Estimates for ideal, clean interfaces

ML-predicted r2SCAN+rVV10 run on Pm-3m ScPt3(100)/R-3m Ca2AsI(10-14) junction (remark: this method failed a lab check: work of separation) finished: work of separation = 1.87 J/m²
ML-predicted r2SCAN+rVV10 run on P42/mnm IrO2(101)/P212121 BeO2H2(011) junction (remark: this method failed a lab check: work of separation) finished: work of separation = 1.38 J/m²
ML-predicted r2SCAN+rVV10 run on Cmcm SrSn(010)/P63/mmc AgCoO2(0001) junction (remark: this method failed a lab check: work of separation) finished: work of separation = 1.98 J/m²
ML-predicted r2SCAN+rVV10 run on film of Nb(110) on C40-type TaSi2(11−21) (remark: this method has passed no lab check, and failed one on pairs that react) finished: work of separation = 4.17 J/m²